Estimates, from a fitted model

For each compound: ML-estimated enthalpy of formation from the elements [eV/atom]; ML-estimated Debye temperature [K]
SiTi3 (Pm-3n): -0.51, 421
Sn₅S₂I₆: -0.49, 135
Sr₃S₄: -2.1, 287
Sr(AsF6)F: -2.9, 289
Cu₆TmBa₃Sb₆As: -0.63, 236
SnTe₂ (tin ditelluride): -0.21, 153
Zn₀.₉₅Mn₀.₀₅OP₀.₀₄: -1.8, 417
H₂Se (selenium hydride): -0.06, 166
As₃Nd₂O₁₂: -2.3, 407
NdLiF₄: -4.0, 373
AuAs₁₅: 0.03, 247
TaSi₂Ni₂: -0.56, 396
In4TeSe5: -0.59, 165
LuOF (lutetium oxide fluoride) (R-3m, No. 166): -4.2, 385
Ag₁₃Ti₄N₃O₁₉: -1.1, 218
Rh₂MgGe: -0.71, 378
WNb₃: -0.04, 286
Ta2Se3O11: -1.8, 263
BaAs₃: -0.71, 211
GaTiCe₂: -0.39, 196
AuNb (P4/nmm, No. 129): -0.15, 279
Eu₃Tb₂I₁₅: -1.5, 115
In₀.₀₉₆Tm₀.₈₆₄Te: -1.5, 187
Pb₆I₄O₂ (P2₁/c, No. 14): -0.74, 119
ZnSrSb₂O₇: -2.0, 425
K₃AgTe₂: -1.0, 142
Be₀.₄Mg₀.₆O (Fm-3m, No. 225): -3.1, 959
KH₂BrO: -1.4, 218
BaBNi₃: -0.24, 274
Cr₃N: -0.36, 592
PdMn₄: -0.17, 360
AgFe₂Te₂As₄: -0.16, 251